Surrogate-model predictions

We ran surrogate r2SCAN on Sn hopping via vacancies in Si [Fd-3m] (diamond-cubic, on Si's site, paired with a vacancy of Si, charge -2) and found that its long-range migration barrier is 1.53 eV.